Within ML-r2SCAN, glassy 51WO₃·28HfO₂·21SiO₂ (remark: a learned potential made the glass) is found to have a static dielectric constant of 9.
glassy Ta₀.₇₁P₀.₂₉O₂.₂₁₂N₀.₁₉₂ was studied in ML-r2SCAN (remark: a learned potential made the glass), where its static dielectric constant equals 14.
Within ML-r2SCAN, glassy Ga₅₃Ge₁₀Te₃₇ (remark: a learned potential made the glass) is found to have a static dielectric constant of 19.
Within ML-r2SCAN, glassy 88.3HfO₂·7.8Al₂O₃·3.9La₂O₃ (remark: a learned potential made the glass) is found to have a static dielectric constant of 18.